Formula & Space group & Functional & Formation energy [eV per atom] \\
\hline
Pt2Pd2Si & Fdd2 & ML-DFT-r2SCAN & -0.48 \\